Sc6Ti2N7 in P-3m1, no. 164; ML-GGA-PBEsol; shear modulus: 146 GPa
Ba3Ag in P4/mmm, no. 123; ML-r2SCAN, from the Fermi surface; mean plasma frequency: 2.7 eV
Nb2GeTe4Pd in P-3m1, no. 164; ML-r²SCAN; phonon-limited resistivity at 300 K: 105 μΩ cm
CdBe3Sb2N6 (001) surface in P21, no. 4; ML-RPBE; adsorption energy of CH3 by RPBE: 0.3 eV
ZnInSbTe in Cc, no. 9; ML-r2SCAN+rVV10; shear modulus: 23 GPa
kesterite Cu2ZnSnS4, Li-on-Zn substitution; ML-r2SCAN with HSE06 band edges (remark: further charges may be stable); transition level above valence band (0/-1): 0.0 eV
AlPdGa (013) surface in Pnma, no. 62; ML-RPBE; adsorption energy of C by RPBE: 3.3 eV
Zn5Te2S3 in P-1, (21-4) surface; ML-r²SCAN; ionization energy: 5.8 eV
Zn2SiO4 in P4122, no. 91; ML-r2SCAN, quasi-harmonic to first order; mean linear thermal expansion at 300 K by r2SCAN: 7 10⁻⁶/K
LiPb4AgAs2Se2 in Pmmn, no. 59, neutral Se vacancy, Se-rich conditions; ML-HSE; formation energy: 2.6 eV
SrPd6HgCu4 in P-1, (010) surface; ML-r²SCAN; work function: 4.1 eV
TmRhO3 in P-1, no. 2; ML-r²SCAN (remark: without LO-TO splitting); highest zone-center phonon frequency: 640 cm-1
CuInGeSe4 in I-4, no. 82, Ga-on-Ge substitution; ML-r2SCAN+rVV10 with HSE06 band edges (remark: further charges may be stable); transition level above valence band (0/-1): 0.1 eV
AgAlSnO4 in P63/m, no. 176; ML-r2SCAN and r2SCAN+rVV10; electronic permittivity: 3.3
KErTe2(0001) [R-3m]/BaTiO3(100) [Amm2] heterojunction; ML-r2SCAN+rVV10 with HSE06 band edges (remark: 4f levels left out); valence offset (film less substrate): 3.5 eV
1L MoSi2N4/Pb(110); ML-r2SCAN+rVV10 with HSE06 band edges (remark: this method failed a lab check); electron barrier: 0.1 eV
Ta5As4 contact to c-BN(110); ML-r2SCAN with HSE06 band edges (remark: this method failed a lab check); electron barrier: 3.0 eV
Ca8ZrSc4Ir11 in P-43m, no. 215; ML-r²SCAN; bulk modulus: 111 GPa
Mn2Ir2O7 in Fd-3m, no. 227, V_O migration, ion charge: -2, path: the easiest; ML-HSE06 on a learned potential's paths; migration barrier: 1.1 eV
GaSb/Al0.6875Ga0.3125As0.4375Sb0.5625 heterostructure on In0.125Ga0.875As(001); ML-HSE06+SOC (remark: this method failed a lab check); electron barrier from the first layer into the second: 0.0 eV
Sn(101) [I41/amd]/Mo3Ga(100) [Pm-3n] interface; ML-r2SCAN+rVV10 (remark: this method failed a lab check); work of separation: 2.9 J/m²
Y6CN2 in P-31m, (2-1-12) surface; ML-r²SCAN; work function: 2.9 eV
Ga2Sn(BO3)2F2 in I41/amd, no. 141; ML-r²SCAN; electronic permittivity: 2.9
Lu37.2In2.8O60 glass; ML-r²SCAN (remark: a learned potential made the glass); static dielectric constant: 15
TlCr2RhO8 (0001) surface in P-3m1, no. 164, from the bulk band edges; ML-r²SCAN; ionization energy: 6.0 eV
Bi2O2(WO4) in C2/c, no. 15, (100) surface; ML-r²SCAN; surface energy: 0.5 J/m2
ordered Rb1.5K0.5BeF4 in P-3m1, no. 164; ML-r²SCAN; mean electron effective mass: 0.6 m_e
KB18N21 in Pm; ML-r2SCAN+rVV10; hole mass: 1.6 m_e
Be3Nb on a-SiO2; ML-r²SCAN (remark: a learned potential made the glass; this method failed a lab check); effective work function: 3.9 eV
MgZn2TeO6 in R3, at 300 K; ML-r²SCAN; isotopically pure lattice thermal conductivity: 4 W/(m K)
Ra3Si2B6O16 in P-1, no. 2; ML-HSE; electronic permittivity: 2.8
ZnGa12As2Se13 in Cm, no. 8; ML-G0W0 with spin-orbit coupling; estimated band gap: 1.9 eV